Predictions of a model fitted to DFT for possibly hypothetical materials (not simulated directly).

At the ML-r2SCAN+rVV10 level, CuAu(101) deposited on WSi2(110) (remark: this method failed a lab check) shows a separation work of 2.81 J/m^2.
At the ML-r2SCAN+rVV10 level, Pd(001) deposited on V-terminated VB2(0001) (remark: this method failed a lab check) shows a separation work of 5.50 J/m^2.
At the ML-r2SCAN+rVV10 level, W(110) deposited on SnO2(110) (remark: this method failed a lab check) shows a separation work of 2.58 J/m^2.
At the ML-r2SCAN+rVV10 level, Cu(001) deposited on Pt2Si(100) (remark: this method failed a lab check) shows a separation work of 3.22 J/m^2.
At the ML-r2SCAN+rVV10 level, Ni(111) deposited on MgCO3(10−14) (remark: this method failed a lab check) shows a separation work of 0.63 J/m^2.
According to ML-r2SCAN+rVV10, Rh(111) deposited on ZrN(001) (remark: this method failed a lab check) has a separation work of 3.84 J/m^2.
According to ML-r2SCAN+rVV10, Ta(110) on VN(001) (rock salt structure) (remark: this method failed a lab check) has a separation work of 3.19 J/m^2.
According to ML-r2SCAN+rVV10, Ag(001) deposited on NaTaO3(010) (remark: this method failed a lab check) has a separation work of 0.53 J/m^2.
According to ML-r2SCAN+rVV10, Sn(100) deposited on NbC(110) (remark: this method failed a lab check) has a separation work of 2.42 J/m^2.
At the ML-r2SCAN+rVV10 level, Ta(110) deposited on zinc blende-type SiC(110) (remark: this method failed a lab check) shows a separation work of 4.25 J/m^2.
At the ML-r2SCAN+rVV10 level, Al3Sc(111) deposited on K-terminated KMgF3(001) (remark: this method failed a lab check) shows a separation work of 0.34 J/m^2.
At the ML-r2SCAN+rVV10 level, Ga(010) deposited on Pd2Si(11−21) (remark: this method failed a lab check) shows a separation work of 2.38 J/m^2.